{"compound": "Na3Cu2ClF6", "space_group": "R-3c", "system": "F vacancy", "method": "ML-HSE06 hybrid DFT", "remark": "further charges may be stable", "transition level above valence band (+1/0) [eV]": 2.14}
{"compound": "cubic TaN(100) on orthorhombic BiVO4(010)", "method": "ML-r2SCAN+rVV10 with HSE06 band edges", "remark": "this method failed a lab check", "electron barrier [eV]": 0.31}
{"compound": "amorphous Ge25Si12Se47S16 (at.%)", "method": "ML-r2SCAN+D3", "remark": "a learned potential made the glass", "formation energy [eV/atom]": -0.29}
{"compound": "monoclinic SbP2O7", "space_group": "P21/c, No. 14", "method": "ML-r2SCAN meta-GGA", "static dielectric constant": 8.6}